Estimates, from a fitted model

Columns: ML-estimated band gap [eV]; ML-estimated formation enthalpy [eV/atom]; ML-estimated bulk modulus [GPa]; ML-estimated thermal conductivity [W/m·K]
Mg1.2Mn0.8Sb is 0.69 -0.35 43.8 3.30
Sr0.81Tl0.19Se is 2.51 -1.93 42.5 1.39
K2Ca2C2.4Pd0.6O9 (space group R3, rhombohedral) is 2.99 -2.18 57 1.90
AlI2 (space group R3c, rhombohedral) is 3.65 -0.71 9.6 1.42
Ta1.6V0.4PdS6 is 0.75 -0.86 45.1 10.8
Hg4Mo2I3 is 1.38 -0.22 25.1 0.72
KCs2FeCl6 is 2.22 -1.87 18.8 0.98
Ru(IO3)3 (space group P63) is 1.83 -0.44 35.5 1.86
Nd4GaBiS9 is 2.03 -1.77 64 0.74
Y3Cs3Se4Pb2Te6 is 0.93 -1.27 26.0 0.57
CrFe4NiO8 is 1.65 -1.77 185 6.0
CsHoZnS3 is 3.31 -1.78 32.2 1.25
EuLiAsSe4 is 1.32 -1.05 32.0 0.97
Rb5CaAlPt2F18 is 3.33 -2.81 30.5 0.97
AlTmS3 is 3.25 -1.83 66 1.66
Ba3Cr2S7 is 1.18 -1.62 45.7 0.95
Y4Br2O5 is 5.69 -3.62 77 3.59
BaCd1.95Mn0.05P2 (space group P-3m1, trigonal) is 1.19 -0.71 55 2.77
NaSrN is 1.24 -0.38 58 3.09
KTbGeSe3.6O0.4 is 2.27 -1.41 26.9 0.85
Ga0.6Al0.4As0.28Sb0.72 is 1.11 -0.31 63 6.9
Eu2Ge0.6Sn0.4Se4 is 1.59 -1.50 38.5 0.84
AgInTe0.5S1.5 is 1.60 -0.47 47.5 0.75
Er3InS6 (space group Cmc21, orthorhombic) is 2.41 -1.92 75 1.58